Estimated by a model fitted to DFT

At the estimated r2SCAN+rVV10 level, a film of ZrH2 (101) [I4/mmm] on InF3 (01-12) [R-3c] (remark: this method failed a lab check: work of separation) shows a W_sep of 1.69 J/m^2.
According to estimated r2SCAN+rVV10, a film of TaNi2 (001) [I4/mmm] on Pd13Te3 (100) [Fd-3m] has a W_sep of 4.69 J/m^2.
At the estimated r2SCAN+rVV10 level, a film of SrMg (110) [Pm-3m] on HoTl (110) [Pm-3m] shows a W_sep of 1.46 J/m^2.
At the estimated r2SCAN+rVV10 level, a film of CaAg (111) [Cmcm] on TaO2 (100) [P42/mnm] shows a W_sep of 1.29 J/m^2.